About these data: all values are estimated by a machine-learned model of the named method and are neither calculated nor measured. Some random noise has been added.

For a substitutional Ga atom placed at the CuZn (relaxed from COD 9008814)-on-Si(111) interface (remark: an idealized interface), we find the ML-estimated r2SCAN energy of segregation (dopant at the optimal interface site minus dopant in the semiconductor) to be about -0.9 eV.
The ML-estimated HSE06 value of the pair binding strength (energy by which the neutral pair lies below its separate neutral constituents) for the 1NN complex of Se occupying one O site with the Sn-on-Y substitution in Y2O3 (Ia-3) is about 0.45 eV.
The interfacial work of separation (both surfaces relaxed, impurity retained by the one that binds it more strongly) obtained with ML-estimated r2SCAN+rVV10 for Sn(100)/MoO2(100) (tugarinovite structure) with N at 1.00 monolayer coverage between film and substrate (remark: this method has passed no lab check, and failed one on pairs that react) is about 0.50 J/m².
The value we adopt for the ML-estimated r2SCAN relaxed separation energy per unit area of the Mo(110)-on-LaScO3(001) (orthorhombic perovskite structure) interface carrying O at an areal density of 13.9 nm^-2 (remark: not checked against measurements) is 0.8 J/m2.
The value we adopt for the ML-estimated HSE06 total association energy (energy released when the vacancy and all dopants come together, all species neutral) of a vacancy whose nearest neighbours include one Sn and one N in germanium is 2.3 eV.
If you need the neutral-interstitial binding energy for a single O interstitial held at a single GaV defect in germanium, ML-estimated HSE06 gives 2.55 eV.
Evaluating the pair dissociation energy (energy needed to split the neutral pair into isolated neutral defects) for the Au_i defect immediately neighbouring the Mn_i defect in rutile TiO2 with ML-estimated HSE06 gives 1.9 eV.
The ML-estimated r2SCAN+rVV10 number for the relaxed separation work of the Cu(111)/ilmenite-type ZnTiO3(0001) interface with H at 12.0 atoms per nm² (remark: this method failed a lab check: a work of adhesion's change between two substrates) is 0.9 J/m².
The table lists the ML-estimated HSE06 pair stabilization energy (energy saved by combining two neutral defects into a neutral complex) for the Sb-on-Ge substitution next to Y on a host lattice site in Ge (Fd-3m) as about 1.46 eV.
For As at a site normally held by Si at the amorphous SnO2/Si(001) interface (remark: an idealized interface; a learned potential made the glass), the interfacial segregation energy (energy at the preferred interface site, taking the semiconductor interior as zero) expected from ML-estimated r2SCAN is -0.9 eV.
For the impurity-modified work of separation for the NiAl(110)/C40-type VSi2(11-21) boundary decorated with B at a dose of 4.8e14 cm^-2 (remark: this method has passed no lab check, and failed one on pairs that react), the ML-estimated r2SCAN+rVV10 value is about 2.8 J/m2.
